## K3NpSe4(SeH)2·2H2O [P21/c], at 300 K
ML-r²SCAN results
lattice thermal conductivity κ_pure of isotopically pure material: 0.57 W/m-K

## SrMgAg4Al2 [R-3m, #166]
ML-r²SCAN results
unscreened plasma frequency: 5.96 eV

## LiBeGaAs2 [P-4m2, #115], 300 K
ML-r²SCAN results
lattice thermal conductivity κ_pure of isotopically pure material: 13.2 W/m-K

## amorphous SiO2/HfO2 with an oxide layer of 75% Ca and 25% In
ML-r²SCAN results
remark: a learned potential made the glass; this method failed a lab check; the HfO2 is largely crystalline
Vt shift: -0.733 V

## crystalline Zr3TiN4/HfSiO4
ML-r²SCAN results
remark: a learned potential made the glass
W_sep (unrelaxed): 1.39 J m-2

## glassy (Ga2O3)0.491(Al2O3)0.295(SnO2)0.214
ML-r²SCAN results
remark: a learned potential made the glass
static dielectric constant: 10.9

## Mg4MnNi3O8 [P3m1, #156], (11-20)-oriented surface
ML-r²SCAN+U results
surface formation energy: 1.59 J m-2

## FeB4 on InAlAs2(110)
ML-r²SCAN with HSE06 band edges results
remark: this method failed a lab check
n-SBH: 0.38 eV

## NiZn2Na7Al2 [Cmmm, #65]
ML-r²SCAN results
estimated band gap Eg: 0.00 eV

## glassy Ga46Si3Sb9Te42 (at.%)
ML-r²SCAN+D3 results
remark: a learned potential made the glass
estimated Eg excluding tail states: 1.35 eV

## ZrTeS (2L)
ML-r²SCAN+rVV10 results
remark: this method failed a lab check
separation energy per unit area: 0.283 J m-2

## amorphous Si40Al25Hf22Y13 oxide
ML-r²SCAN+rVV10 results
remark: a learned potential made the glass
E_form: -3.30 eV per atom

## BaSi on ZnSe(110)
ML-r²SCAN results
interfacial energy: -1.66 J m-2

## amorphous Te34Si26Y24B16 oxide
ML-r²SCAN with HSE06's shift results
remark: a learned potential made the glass; this method failed a lab check
estimated optical band gap Eg from the Tauc plot: 4.15 eV

## glassy In33Ge17Te21Se29 (at.%)
ML-r²SCAN with HSE06's shift results
remark: a learned potential made the glass; this method failed a lab check
estimated optical band gap Eg from the Tauc plot: 0.57 eV

## glassy Sc0.59Ba0.25Si0.16O0.372N0.722
ML-r²SCAN+rVV10 results
remark: a learned potential made the glass
E_form: -2.18 eV per atom

## glassy (SiO2)0.53(GeO2)0.35(ZrO2)0.12
ML-r²SCAN+rVV10 results
remark: a learned potential made the glass
mass density ρm: 3.02 g cm⁻³

## La3Pd3Ga8 [Immm]
ML-r²SCAN results
unscreened plasma frequency: 2.85 eV

## ZnZrN [P4_332, #212]
ML-r²SCAN results
modulus of elasticity in shear: 81 GPa

## Mn3Al2 [R-3m, #166], (01-15)-oriented surface
ML-r²SCAN results
work function Φ: 4.39 eV

## Sc2MgAu3As4 [P-4m2, #115]
ML-r²SCAN results
unscreened plasma frequency: 3.74 eV

## Hf(0001) contact to single-layer arsenene
ML-r²SCAN+rVV10 results
Wad (unrelaxed): 3.54 J m-2

## LiSrSb [P4/nmm, #129], (110)-oriented surface
ML-r²SCAN+rVV10 results
surface formation energy: 0.73 J m-2

## PrTi2Al20 [Fd-3m]
ML-r²SCAN results
enthalpy of formation: -0.23 eV per atom

## Al8Sn4W3O7 [P-3m1, #164], (0001)-oriented surface
ML-r²SCAN results
surface formation energy: 0.23 J m-2

## glassy (Al2O3)0.309(SiO2)0.529(Y2O3)0.162
ML-r²SCAN results
remark: a learned potential made the glass
estimated band gap (tail states included): 4.52 eV

## V7In45 [C2/m, #12], point defect Vac_In^0, In-rich growth conditions
ML-r²SCAN results
formation enthalpy: 0.46 eV

## β-Ga2O3/β-Ga1.75Al0.25O3, pseudomorphic on β-Al0.5Ga1.5O3(001)
an ML model of a dielectric-dependent hybrid + SOC results
remark: this method failed a lab check
CBO (β-Al0.25Ga1.75O3 relative to β-Ga2O3): 0.20 eV

## I4/mcm CoSn2(100) on a R-3c AlF3(11-20) substrate
ML-r²SCAN+rVV10 with HSE06 band edges results
remark: this method failed a lab check
n-SBH: 1.79 eV

## CaPdBr5 [C2/c]
ML-HSE06 results
estimated band gap Eg: 0.20 eV

## WNi4 on F-terminated diamond(110)
ML-r²SCAN with HSE06 band edges results
remark: this method failed a lab check
n-SBH: 0.98 eV

## AgAlTe2 [P63], Te vacancy, in the growth that favours it most
ML-r²SCAN with HSE06 band edges results
remark: further charges may be stable
formation energy ΔEf with the Fermi level at the center of the bandgap: 2.07 eV